Surrogate-model predictions

At the ML-predicted HSE06 level, a H–N defect pair (H(i)–N(O)) in rutile SnO2 in P42/mnm shows an association energy ((N(O)–H(i))^+ formed from N(O)^0 + H(i)^+, energy released on pairing) of 0.11 eV.